MgGa4Al4 intermetallic (No. 139) by ML-r²SCAN -> interband imaginary permittivity ε″ at 3 eV 6.08
CdZnSi2As4 (No. 82) by ML-r²SCAN -> electron effective mass in the ab plane 0.130 mₑ
barium plutonium zirconium sulfide Ba4Pu3Zr3S16 (No. 1) by ML-r²SCAN+rVV10 shifted to the HSE06 gap -> birefringence in the long-wavelength limit 0.132
magnesium cobalt phosphide MgCo4P2 (No. 166) by ML-r²SCAN -> Fermi velocity v_F (rms) 3.13 ×10⁵ m/s